{"formula": "zinc metavanadate", "sg": "C2/m, no. 12", "case": "Ni_Zn defect", "xc": "ML-HSE06", "remark": "further charges may be stable", "transition level above valence band (+1/0) [eV]": 0.67}
{"formula": "Cd7ZnTe8", "sg": "F-43m", "case": "Te on Zn's site", "xc": "ML-r2SCAN+rVV10 with HSE06 band edges", "remark": "further charges may be stable", "transition level above valence band (+1/0) [eV]": 0.38}
{"formula": "BaSr2MgSi2O8", "sg": "P-3m1, no. 164", "case": "N_O defect", "xc": "ML-HSE06", "remark": "further charges may be stable", "transition level above valence band (+1/0) [eV]": 1.24}
{"formula": "Mg2Si2AsSb3", "sg": "C2, no. 5", "case": "Si_Mg defect", "xc": "ML-HSE06", "remark": "further charges may be stable", "transition level above valence band (+1/0) [eV]": 0.90}
{"formula": "Sr2Bi2O7", "sg": "Imma", "case": "Pd on Bi's site", "xc": "ML-r2SCAN with HSE06 band edges", "remark": "further charges may be stable", "transition level above valence band (+1/0) [eV]": 0.92}
{"formula": "P2SeTe2", "sg": "P21/c, no. 14", "case": "Se_P defect", "xc": "ML-r2SCAN+rVV10 with HSE06 band edges", "remark": "further charges may be stable", "transition level above valence band (+1/0) [eV]": 0.69}
{"formula": "Cd4OS3", "sg": "Pmm2, no. 25", "case": "F_O defect", "xc": "ML-HSE06", "remark": "further charges may be stable", "transition level above valence band (+1/0) [eV]": 1.59}
{"formula": "zirconium tungstate", "sg": "P213, no. 198", "case": "Ge_Zr defect", "xc": "ML-HSE06", "remark": "further charges may be stable", "transition level above valence band (+1/0) [eV]": 1.17}
{"formula": "C4H8Ag2S8", "sg": "P-1, no. 2", "case": "F_S defect", "xc": "ML-r2SCAN+rVV10 with HSE06 band edges", "remark": "further charges may be stable", "transition level above valence band (+1/0) [eV]": 0.74}
{"formula": "ZnIn2GeP4", "sg": "I-42m, no. 121", "case": "Vac_P defect", "xc": "ML-DD-RSH-CAM", "remark": "further charges may be stable", "transition level above valence band (+1/0) [eV]": 0.78}
{"formula": "SnTe3O8", "sg": "Ia-3, no. 206", "case": "I_Te defect", "xc": "ML-HSE06", "remark": "further charges may be stable", "transition level above valence band (+1/0) [eV]": 2.70}
{"formula": "zinc orthotitanate", "sg": "Imma, no. 74", "case": "Vac_O defect", "xc": "ML-r2SCAN with HSE06 band edges", "remark": "further charges may be stable", "transition level above valence band (+1/0) [eV]": 2.83}
{"formula": "MgZnO2", "sg": "Pmc21, no. 26", "case": "N_O defect", "xc": "ML-HSE06", "remark": "further charges may be stable", "transition level above valence band (+1/0) [eV]": 0.75}
{"formula": "BaTa2N4", "sg": "Cc, no. 9", "case": "Ta_i defect", "xc": "ML-HSE06", "remark": "further charges may be stable", "transition level above valence band (+1/0) [eV]": 2.94}
{"formula": "vanadium pentoxide", "sg": "Pnma, no. 62", "case": "H_i defect", "xc": "ML-r2SCAN+rVV10 with HSE06 band edges", "remark": "further charges may be stable", "transition level above valence band (+1/0) [eV]": 2.73}
{"formula": "lithium tungstate", "sg": "P-1, no. 2", "case": "O_W defect", "xc": "ML-HSE06", "remark": "further charges may be stable", "transition level above valence band (+1/0) [eV]": 1.84}
{"formula": "InAlN2", "sg": "I-42d", "case": "Fe on In's site", "xc": "ML-r2SCAN with HSE06 band edges", "remark": "further charges may be stable", "transition level above valence band (+1/0) [eV]": 0.58}
{"formula": "cubic perovskite strontium metasilicate", "case": "Cl_O defect", "xc": "ML-HSE06", "remark": "further charges may be stable", "transition level above valence band (+1/0) [eV]": 4.78}
{"formula": "Ag3Cu3P2S8", "sg": "P1, no. 1", "case": "Mg_Cu defect", "xc": "ML-HSE06", "remark": "further charges may be stable", "transition level above valence band (+1/0) [eV]": 2.21}
{"formula": "Be15MoO16", "sg": "Cm, no. 8", "case": "Cl_O defect", "xc": "ML-r2SCAN with HSE06 band edges", "remark": "further charges may be stable", "transition level above valence band (+1/0) [eV]": 2.16}
{"formula": "Zr3TiO8", "sg": "P21, no. 4", "case": "In_Ti defect", "xc": "ML-DD-RSH-CAM", "remark": "further charges may be stable", "transition level above valence band (+1/0) [eV]": 1.14}
{"formula": "MgZnSe2", "sg": "P-1", "case": "interstitial H", "xc": "ML-r2SCAN+rVV10 with HSE06 band edges", "remark": "further charges may be stable", "transition level above valence band (+1/0) [eV]": 1.64}
{"formula": "Ba3Al4S9", "sg": "P-1", "case": "Mg on Al's site", "xc": "ML-HSE06", "remark": "further charges may be stable", "transition level above valence band (+1/0) [eV]": 0.65}
{"formula": "BiRhS", "sg": "P213, no. 198", "case": "F_S defect", "xc": "ML-r2SCAN with HSE06 band edges", "remark": "further charges may be stable", "transition level above valence band (+1/0) [eV]": 0.91}
{"formula": "SrSnS3", "sg": "Pnma, no. 62", "case": "H_i defect", "xc": "ML-HSE06", "remark": "further charges may be stable", "transition level above valence band (+1/0) [eV]": 1.61}
{"formula": "zirconia", "sg": "P21/c, no. 14", "case": "Nb_Zr defect", "xc": "ML-r2SCAN", "remark": "further charges may be stable", "transition level above valence band (+1/0) [eV]": 3.68}
{"formula": "Ba2Y2O5", "sg": "C2/m, no. 12", "case": "Cl_O defect", "xc": "ML-HSE06", "remark": "further charges may be stable", "transition level above valence band (+1/0) [eV]": 4.33}
{"formula": "Ba2ZnGe2O7", "sg": "P-421m, no. 113", "case": "Li_Zn defect", "xc": "ML-HSE06", "remark": "further charges may be stable", "transition level above valence band (+1/0) [eV]": 0.56}
{"formula": "FrLa2AgS4", "sg": "Cmcm", "case": "Fr on S's site", "xc": "ML-DD-RSH-CAM", "remark": "further charges may be stable", "transition level above valence band (+1/0) [eV]": 2.61}
{"formula": "MgZnSn2As4", "sg": "I-4", "case": "Ag on Sn's site", "xc": "ML-r2SCAN+rVV10 with HSE06 band edges", "remark": "further charges may be stable", "transition level above valence band (+1/0) [eV]": 0.15}
{"formula": "LaCuSe2", "sg": "P21/c", "case": "interstitial Cu", "xc": "ML-DD-RSH-CAM", "remark": "further charges may be stable", "transition level above valence band (+1/0) [eV]": 1.96}
{"formula": "gallium oxide", "sg": "C2/m, no. 12", "case": "Fe_Ga defect", "xc": "ML-r2SCAN with HSE06 band edges", "remark": "further charges may be stable", "transition level above valence band (+1/0) [eV]": 1.23}